Machine-learning estimates, not calculations

According to estimated r2SCAN, the O_Si-V_Si pair, q = -1 in SiC (4H) has an energy barrier for diffusion (excluding formation) of 6.55 eV.